Output of a DFT surrogate for known or invented materials (not first-principles results):

RaLaMgTaO6 in Pc, Y on Ra's site
functional: ML-r2SCAN with HSE06 band edges
remark: further charges may be stable
charge-state transition level (+/0) referenced to the VBM: 4.7 eV